Surrogate-model predictions

Task: estimate the ML-estimated HSE06 result for substitutional Be on the B site directly beside the Ga-on-B substitution in h-BN.
Answer: binding energy (positive if they attract) (Fermi level at the conduction band's bottom) -0.77 eV

Task: estimate the estimated HSE06 result for substitutional Cu on the Ga site paired with Fe on the Ga sublattice at nearest-neighbour distance in wurtzite GaN in P63mc.
Answer: binding energy when E_F lies at the conduction band's bottom -0.37 eV

Q: What does ML-predicted HSE06 give for the Ag_Si-Al_Si pair in α-quartz SiO2 in P3221?
A: The neutral complex dissociation energy is 1.29 eV.

Q: What does ML-HSE06 give for substitutional S on the C site as a nearest neighbour of substitutional As on the Si site in 4H-SiC?
A: The neutral binding energy is 1.05 eV.

Task: estimate the ML-estimated HSE06 result for substitutional P on the O sublattice beside C on the Al site in α-Al2O3.
Answer: binding energy (positive if they attract) (Fermi level at the conduction band's bottom) 1.13 eV

Q: What does estimated HSE06 give for substitutional H on the Ge site with substitutional Sb on the Ge site as its nearest neighbour in germanium?
A: The binding energy for H_Ge(-3) + Sb_Ge(+1) → H_Ge–Sb_Ge(-2) is 1.09 eV.

Task: estimate the ML-predicted HSE06 result for interstitial Cl and the Ta-on-In substitution on neighbouring sites in In0.5Ga0.5As, with In and Ga in alternate (001) planes (the real alloy is mostly random).
Answer: fixed-charge binding energy (q = 0) 0.78 eV

Task: estimate the ML-estimated HSE06 result for a complex of an extra, interstitial carbon atom and a nickel interstitial in bixbyite Y2O3.
Answer: stabilization energy of the pair in C_i(0) + Ni_i(0) → C_i–Ni_i(0) 0.89 eV